A C atom occupying a N lattice site in Cu$_{6}$PrNO$_{4}$ in Imm2, No. 44 was studied in ML-HSE (remark: further charges may be stable; 4f levels left out), where its transition level above valence band (+1/0) equals 0.2 eV.
S vacancy in Li2SiTeS2 in Cmc21 was studied in ML-DD-RSH-CAM (remark: further charges may be stable), where its transition level above valence band (+1/0) equals 1.3 eV.
Within ML-HSE, a Ce atom occupying a Hg lattice site in HgMgTe$_{2}$ in I$\bar{4}$2d, No. 122 (remark: further charges may be stable) is found to have a transition level above valence band (+1/0) of 1.6 eV.
A Sb atom occupying a Sn lattice site in SnCuEr$_{3}$S$_{7}$ in P6$_{3}$, No. 173 was studied in ML-HSE (remark: further charges may be stable; 4f levels left out), where its transition level above valence band (+1/0) equals 1.3 eV.
C on Bi's site in SrMg2Bi2 in P-3m1 was studied in ML-HSE (remark: further charges may be stable), where its transition level above valence band (+1/0) equals 0.0 eV.
An Al atom occupying a Mg lattice site in HgMg$_{3}$Te$_{4}$ in P$\bar{4}$3m, No. 215 was studied in ML-DD-RSH-CAM (remark: further charges may be stable), where its transition level above valence band (+1/0) equals 2.5 eV.
A Ti-on-Ga antisite in TiGa$_{4}$O$_{8}$ in C2/m, No. 12 was studied in ML-DD-RSH-CAM (remark: further charges may be stable), where its transition level above valence band (+1/0) equals 4.6 eV.
A Li-on-Ho antisite in YHoLi$_{2}$Te$_{4}$ in P2/m, No. 10 was studied in ML-r2SCAN with HSE06 band edges (remark: further charges may be stable; 4f levels left out), where its transition level above valence band (+1/0) equals 0.0 eV.
A Sn-on-Hg antisite in SnHgAg$_{2}$S$_{4}$ in I$\bar{4}$, No. 82 was studied in ML-r2SCAN with HSE06 band edges (remark: further charges may be stable), where its transition level above valence band (+1/0) equals 0.9 eV.
Within ML-HSE, an Y-on-Mg antisite in MgY$_{2}$S$_{4}$ in Fd$\bar{3}$m, No. 227 (remark: further charges may be stable) is found to have a transition level above valence band (+1/0) of 2.8 eV.
A Dy atom occupying a Mg lattice site in WMg$_{3}$N$_{4}$ in Pmn2$_{1}$, No. 31 was studied in ML-DD-RSH-CAM (remark: further charges may be stable; 4f levels left out), where its transition level above valence band (+1/0) equals 4.4 eV.
A F atom occupying an O lattice site in Sr$_{3}$BaO$_{4}$ in Cmmm, No. 65 was studied in ML-HSE (remark: further charges may be stable), where its transition level above valence band (+1/0) equals 4.2 eV.
Interstitial S in Ca3CdS4 in P-43m was studied in ML-r2SCAN with HSE06 band edges (remark: further charges may be stable), where its transition level above valence band (+1/0) equals 0.6 eV.
Within ML-r2SCAN with HSE06 band edges, a Te monovacancy in Cd$_{4}$Te$_{3}$Se in P$\bar{4}$m2, No. 115 (remark: further charges may be stable) is found to have a transition level above valence band (+1/0) of 0.8 eV.
Within ML-r2SCAN with HSE06 band edges, a Ni atom occupying a Zn lattice site in TaZnO$_{3}$F in P$\bar{1}$, No. 2 (remark: further charges may be stable) is found to have a transition level above valence band (+1/0) of 1.6 eV.
Within ML-r2SCAN with HSE06 band edges, substitutional vanadium in germanium in P4$_{2}$/ncm, No. 138 (remark: further charges may be stable) is found to have a transition level above valence band (+1/0) of 0.0 eV.